a ScPd3/Si(001) Schottky contact, with Be segregated at the interface was studied in ML-r2SCAN with HSE06 band edges (remark: this method failed a lab check), where its n-type Schottky barrier equals 0.52 eV.
a ScNi/BeTe(001) Schottky contact was studied in ML-r2SCAN with HSE06 band edges (remark: this method failed a lab check), where its n-type Schottky barrier equals 1.37 eV.
a CaBi2/AlGaN2(0001) Schottky contact was studied in ML-r2SCAN with HSE06 band edges (remark: this method failed a lab check), where its n-type Schottky barrier equals 1.53 eV.
ScPd on Si(111), with segregated Al was studied in ML-r2SCAN with HSE06 band edges (remark: this method failed a lab check), where its n-type Schottky barrier equals 0.40 eV.
an Au3In/O-terminated diamond(111) Schottky contact was studied in ML-r2SCAN with HSE06 band edges (remark: this method failed a lab check), where its n-type Schottky barrier equals 4.00 eV.
an Er/GaN(10-10) Schottky contact was studied in ML-r2SCAN with HSE06 band edges (remark: this method failed a lab check; 4f levels left out), where its n-type Schottky barrier equals 0.67 eV.
TiC on GaN(000-1) was studied in ML-r2SCAN with HSE06 band edges (remark: this method failed a lab check), where its n-type Schottky barrier equals 0.13 eV.
Within ML-r2SCAN with HSE06 band edges, a TaSi2/SiGe(110) Schottky contact (remark: this method failed a lab check) is found to have an n-type Schottky barrier of 0.68 eV.
a V3Ir/AlN(0001) Schottky contact was studied in ML-r2SCAN with HSE06 band edges (remark: this method failed a lab check), where its n-type Schottky barrier equals 2.63 eV.
Within ML-r2SCAN with HSE06 band edges, WB on GaAs(110) (remark: this method failed a lab check) is found to have an n-type Schottky barrier of 0.45 eV.
Within ML-r2SCAN with HSE06 band edges, a ZrAg/F-terminated diamond(111) Schottky contact (remark: this method failed a lab check) is found to have an n-type Schottky barrier of 0.52 eV.
Within ML-r2SCAN with HSE06 band edges, a MgY/ZnO(0001) Schottky contact (remark: this method failed a lab check) is found to have an n-type Schottky barrier of -0.04 eV.
Rh2Sb on H-terminated diamond(001) was studied in ML-r2SCAN with HSE06 band edges (remark: this method failed a lab check), where its n-type Schottky barrier equals 4.91 eV.
Within ML-r2SCAN with HSE06 band edges, a VP/O-terminated diamond(110) Schottky contact (remark: this method failed a lab check) is found to have an n-type Schottky barrier of 3.28 eV.
a Mg5Ga2/SiGe(110) Schottky contact was studied in ML-r2SCAN with HSE06 band edges (remark: this method failed a lab check), where its n-type Schottky barrier equals 0.69 eV.
Pd3Pb on AlGaN2(0001) was studied in ML-r2SCAN with HSE06 band edges (remark: this method failed a lab check), where its n-type Schottky barrier equals 1.78 eV.